Machine-learning estimates, not calculations

ML-r2SCAN+rVV10 predicts that tetragonal Ag2ZnSnS4(103) with an orthorhombic AlInN2(110) [wurtzite (10-10)] overlayer has a work per unit area to separate the interface into two free surfaces of 1.37 J m-2.

ML-r2SCAN+rVV10 gives hexagonal Nb3Se4(10-10) with a cubic ZrN(100) overlayer a work per unit area to separate the interface into two free surfaces of 1.63 J m-2.

ML-r2SCAN+rVV10 gives cubic PdCu3(100) with a cubic ZrN(100) overlayer a work per unit area to separate the interface into two free surfaces of 2.54 J m-2.

ML-r2SCAN+rVV10 gives hexagonal InN(0001)B with a rhombohedral PtTe(0001) overlayer (remark: this method failed a lab check: work of separation) a work per unit area to separate the interface into two free surfaces of 0.94 J m-2.

ML-r2SCAN+rVV10 gives tetragonal FePt(001) with an orthorhombic ZrSi2(001) overlayer a work per unit area to separate the interface into two free surfaces of 4.32 J m-2.

ML-r2SCAN+rVV10 predicts that P63/mmc Ru(10-10) on Pnma Ni3B(010) has a work per unit area to separate the interface into two free surfaces of 5.85 J m-2.

ML-r2SCAN+rVV10 predicts that cubic Ta3Al2C(110) with a tetragonal TaO2(100) overlayer has a work per unit area to separate the interface into two free surfaces of 2.11 J m-2.

ML-r2SCAN+rVV10 predicts that NiAl(110) deposited on polar orthorhombic hafnia-type ZrO2(110) (remark: this method failed a lab check: a work of adhesion's change between two substrates) has a reversible work per unit area to separate the interface into two free surfaces of 1.65 J m-2.